Predictions of a model fitted to DFT for materials that may not exist (not first-principles results):

We ran ML-r2SCAN+rVV10 on the Ni(111)/SrF2(110) (fluorite type) interface (remark: this method failed a lab check) and found that its work of interfacial separation per unit area is 0.54 J/m².
When cubic MgRh (Pm-3m, No. 221) is calculated with ML-DFT-r2SCAN, the formation enthalpy is -0.44 eV per atom.
When a dilute Ta solute in Au (Fm-3m) is calculated with ML-DFT-r2SCAN, the impurity solution energy relative to its pure element is 0.41 eV.
When hexagonal La3CuSnS7 (P6_3, No. 173) is calculated with ML-DFT-r2SCAN, the optical dielectric constant calculated with r2SCAN is 6.81.